A fitted model's guesses

With ML-RPBE, we obtain for the (001) surface of NbMo6Te8 (space group P1, no. 1) an oxygen adsorption energy calculated with the RPBE functional of -0.03 eV. Calculations on the (31-1) surface of Zr3Ge4 (space group C2/m, no. 12) with ML-DFT (r2SCAN) yield a r2SCAN-calculated oxygen adsorption energy ΔE_O of -1.42 eV. With ML-BEEF-vdW, on RPBE's structures, we obtain for the (211) surface of TaMo3B4 (space group Amm2, no. 38) an E_ads of CO (BEEF-vdW) of -1.57 eV. Calculations on the (131) surface of Mg3PdPt2 (space group Cmmm, no. 65) with an ML model of the study of adsorption in HSE06+D4 (starting from r2SCAN+rVV10's structures) yield an energy of adsorption of oxygen from D4-corrected HSE06 of -0.13 eV. Calculations on the (130) surface of OsRh2 (space group Cmcm) with ML-RPBE yield an oxygen adsorption energy calculated with the RPBE functional of 0.04 eV. Calculations on the (210) surface of MgB2C2 (space group Pnma, no. 62) with ML-DFT (r2SCAN) yield a r2SCAN-calculated hydrogen adsorption energy ΔE_H of -0.67 eV. With ML-RPBE, we obtain for the (02-21) surface of Ca5VP4 (space group R3, no. 146) an adsorption energy of OH calculated with the RPBE functional of -1.83 eV. With ML-RPBE, we obtain for the (011) surface of Er3Mn4Sn4 (space group Immm, no. 71) an oxygen adsorption energy calculated with the RPBE functional of -1.57 eV.